Machine-learning estimates, not calculations

Li substituting for Ge paired with Te on the Ge site in Ge-I was studied in ML-HSE06 (remark: shallow levels aren't counted), where its transition level above valence band (+1/-1) equals 0.14 eV.
Within estimated r2SCAN, Co interstitial carrying total charge +1 in ZrO2 (monoclinic) is found to have an energy barrier for diffusion (excluding formation) of 2.81 eV.
Within ML-HSE06, the Sr_Si-Cu_i pair in α-quartz SiO2 (P3221) (remark: shallow levels aren't counted) is found to have a transition level for +2/+1 relative to the VBM of 0.54 eV.
The C_i-H_i pair in cubic Sc2O3 (Ia-3) was studied in estimated HSE06 (remark: shallow levels aren't counted), where its thermodynamic charge transition level (-1/-3) from the valence band equals 4.81 eV.
Within surrogate HSE06, the Ti_C-Na_i pair in 4H-SiC (remark: shallow levels aren't counted) is found to have a depth of the +1/0 level below the CBM of 0.57 eV.
Within ML-estimated HSE06, a P atom occupying a C site next to a N interstitial in C (Fd-3m) is found to have an energy released by the reaction P_C(+1) + N_i(0) → P_C–N_i(+1) of 0.04 eV.
Within estimated HSE06, the B-on-In substitution and Al substituting for In side by side in bixbyite In2O3 (Ia-3) (remark: shallow levels aren't counted) is found to have a ε(+2/+1) measured down from the conduction band edge of 2.21 eV.
Within ML-estimated HSE06, interstitial Si atoms with charge 0 in ZnS (F-43m) (zinc-blende) is found to have a migration energy of 0.86 eV.
Ti occupying one Hf site immediately neighbouring Lu on the Hf sublattice in o-HfO2 (Pca21) was studied in ML-estimated HSE06, where its binding energy of the -3 complex equals -0.26 eV.
Cd occupying one B site next to a single Be atom replacing B in cubic BAs was studied in ML-HSE06, where its binding energy, neutral complex from neutral partners equals 0.6 eV.
Within ML-HSE06, Be on Ga's site next to Te on O's site in beta-Ga2O3 (C2/m) is found to have a binding energy (positive if they attract) (Be_Ga(-1) + Te_O(+2) → Be_Ga–Te_O(+1)) of 2 eV.
Within estimated HSE06, a Cu atom at an interstitial site beside substitutional Cu on the Zn sublattice in wurtzite ZnO (P63mc) is found to have a charge-conserving binding energy for Cu_Zn(0) + Cu_i(+1) + e⁻ → Cu_Zn–Cu_i(0) of 1.12 eV.
Within ML-r2SCAN, diffusing Zr interstitials [+2] in zinc-blende ZnTe is found to have a migration enthalpy of 1.45 eV.
Within ML-predicted HSE06, an interstitial Cl atom immediately neighbouring the C-on-S substitution in 2H-MoS2 (P63/mmc) is found to have a binding energy, neutral complex from neutral partners of 1.96 eV.
Within ML-predicted HSE06, an As_Al substitution paired with B on the Al site in wurtzite AlN is found to have a binding energy (positive if they attract) (Fermi level at mid-gap) of 0.31 eV.
Vacancy-assisted As on O sites (with V_O) carrying total charge +3 in La2O3 (hexagonal) was studied in ML-r2SCAN, where its kinetic barrier to long-range diffusion equals 1.81 eV.